ML-r2SCAN with HSE06's shift predicts that LaSbTe glass (atomic ratio La:Sb:Te = 24:41:35) (remark: a learned potential made the glass; this method failed a lab check) has a predicted Tauc gap of 1.0 eV. ML-r2SCAN+rVV10 with HSE06 band edges gives a Te interstitial (Te_i) in Y2Te3 (yttrium(III) telluride) (space group R-3m) (remark: further charges may be stable) a (+1/0) defect level above the top of the valence band of 0.3 eV. an ML model of a dielectric-dependent hybrid + SOC predicts that the interface of β-Ga2O3 with β-AlxIn1−xGaO3 (x = 0.5), (−201) orientation, at the in-plane lattice constant of β-Al1.5In0.5O3 (remark: this method failed a lab check) has a VBO (first layer − the second layer) of -0.4 eV. ML-DFT (r2SCAN) gives a neutral O vacancy defect (VO) in CaMoO4 (calcium molybdate) (space group I41/a) (oxygen-rich environment) an E_f of 5.2 eV. ML-hybrid DFT (HSE06) gives substitutional Sb on the Si site (SbSi) in Na4SiO4 (sodium orthosilicate) (space group P-1) (remark: further charges may be stable) a (+1/0) defect level above the top of the valence band of 3.3 eV. ML-DFT (r2SCAN) predicts that the (010) Os2Re2AcY surface (space group Cmc21) has a surface energy per unit area of 1.7 J/m^2. ML-DFT (r2SCAN) predicts that Y6C2PSe3 (space group C2/m) has a Drude plasma frequency of 3.1 eV. ML-r2SCAN+rVV10 with HSE06 band edges predicts that the hexagonal BN(0001)/1:2 ordered perovskite Ba3MgNb2O9(11-20) interface has a VBO (film − the substrate) of 0.9 eV.